Surrogate-model predictions

At the estimated r2SCAN+rVV10 level, the MgF2(110) (P4_2/mnm)/MgB7(011) (Imma) interface shows an interfacial work of separation of 1.2 J m⁻².